Throughout this document, values are a machine-learned model's estimates of what the named functional would produce, not calculations or measurements. Some random noise has been added.

Q: What is the ML-HSE06 defect-defect binding energy for one Ag atom in place of a host Ge atom in the first coordination shell of one Al atom in an interstitial position in SiGe, ordered as zinc blende (the real alloy is random) (remark: all defects neutral)? A: 3.0 eV.
For C at a site normally held by Sb paired with substitutional Ti on the Ga site at nearest-neighbour distance in zinc-blende GaSb (remark: all defects neutral), the ML-HSE06 pairwise binding energy is 1.5 eV.
Q: What is the ML-r2SCAN solute segregation energy (energy with the dopant at its preferred interface site less that with it in the semiconductor) for a substitutional Al atom located at the SiGe(110)/TiSi2 boundary (remark: an idealized interface)? A: -0.7 eV.
The predicted interfacial work of separation (both surfaces relaxed, impurity retained by the one that binds it more strongly) for In(101) bonded to C-ended W2C(110) (ζ-Fe2N structure) with B at 7.5 atoms per nm² in between (remark: not checked against measurements), using ML-r2SCAN, is about 1.04 J/m2.
The ML-r2SCAN result for the segregation energy (energy change on moving the dopant from inside the semiconductor to its most stable interface site) of the HfGe/SiGe(001) heterointerface hosting C on a host lattice site (remark: an idealized interface) is about -0.79 eV.
Applied to a layer of Al(111) on a substrate of antifluorite-type Li2O(111) with 3.2e14 atoms/cm² of C sandwiched between them (remark: this method failed a lab check: a work of adhesion's change between two substrates), ML-r2SCAN+rVV10 gives the relaxed separation energy per unit area as 0.7 J/m2.
Checked the ML-HSE06 pairwise binding energy for the H_i defect and substitutional Br on the O site side by side in ZnO (remark: all defects neutral) and got -0.5 eV.
For the binding energy (separated minus paired, all defects neutral) for a pair of adjacent defects in SrTiO3 (I4/mcm) comprising W substituting for Sr and H substituting for O, the ML-HSE06 value is 1.2 eV.
Turning to the nearest-neighbour pair of Zr substituting for C and the Sr_C substitutional defect in diamond (remark: all defects neutral), the ML-HSE06 pairwise binding energy amounts to 1.9 eV.
The impurity-modified work of separation for V-ended 211 MAX-type V2AlC(0001) coated with Pb(111), with 10.7 F atoms per square nanometre at the boundary (remark: not checked against measurements), according to ML-r2SCAN, is 0.2 J/m².
Property: bulk-to-interface segregation energy; system: Ge on a host lattice site at the plane of contact between Ga and Si(111) (remark: an idealized interface); ML-r2SCAN value: -0.20 eV.
In the case of a pair of adjacent defects in GaP comprising one In atom in place of a host Ga atom and one Bi atom in place of a host P atom, the neutral-pair binding energy (positive when the pair is more stable than its separate neutral parts) from ML-HSE06 is 0.22 eV.
The value we adopt for the ML-r2SCAN+rVV10 relaxed film-substrate work of separation of an overlayer of Al3Sc(111) on Ti-ended TiB2(0001) (aluminium diboride structure) with Cl impurities at 9.7e14 cm⁻² at the buried interface (remark: this method has passed no lab check, and failed one on pairs that react) is 0.7 J/m2.
If you need the dopant segregation energy for interstitial F where ScGe meets Si(001) (remark: an idealized interface), ML-r2SCAN gives -2.5 eV.
With ML-HSE06, the pair dissociation energy (energy needed to split the neutral pair into isolated neutral defects) for a defect pair in orthorhombic Si2N2O with an interstitial Al atom next to one As atom in place of a host O atom is about 4.9 eV.
